* trigonal GdRuB₂ [P-3m1]: ML-r2SCAN meta-GGA energy of formation -0.54 eV per atom